Machine-learning estimates, not calculations

surrogate HSE06 predicts that the complex formed by the Be interstitial and a substitutional Nb impurity at the Hf site (Be(i)–Nb(Hf)) in m-HfO2 has an Eb (energy released on pairing) for (Nb(Hf)–Be(i)) (q = +3) from Nb(Hf) (q = +1) + Be(i) (q = +2) of -0.3 eV.